AlP/MgS heterojunction grown on GaAs0.8125P0.1875(001); ML-HSE06+SOC (remark: this method failed a lab check); hole barrier from the first layer into the second 1.8 eV
In0.4375Al0.1875Ga0.375As0.25P0.75/Ga0.8125Al0.1875P heterojunction grown on GaAs(001); ML-HSE06+SOC (remark: this method failed a lab check); hole barrier from the first layer into the second 0.0 eV
Zn0.75Cd0.25S0.625Te0.375/Ga0.125Al0.875Sb heterojunction grown on Cd0.5625Mg0.4375S(001); ML-HSE06+SOC (remark: this method failed a lab check); hole barrier from the first layer into the second -1.2 eV
AlP/Cd0.5625Mg0.4375S0.9375Te0.0625 on InP(001); ML-HSE06+SOC (remark: this method failed a lab check); hole barrier from the first layer into the second 0.8 eV
GaSb/Al0.75Ga0.25Sb on InAs(001); ML-HSE06+SOC (remark: this method failed a lab check); hole barrier from the first layer into the second 0.3 eV
GaSb/In0.625Ga0.375As0.5625Sb0.4375 heterojunction grown on InAs(001); ML-HSE06+SOC (remark: this method failed a lab check); hole barrier from the first layer into the second 0.2 eV
Mg0.9375Cd0.0625Te/Mg0.4375Hg0.5625Te heterojunction grown on MgS0.125Te0.875(001); ML-HSE06+SOC (remark: this method failed a lab check); hole barrier from the first layer into the second -0.7 eV
In0.6875Ga0.3125As0.5P0.5/Ga0.4375In0.5625As heterojunction grown on InP(001); ML-HSE06+SOC (remark: this method failed a lab check); hole barrier from the first layer into the second -0.2 eV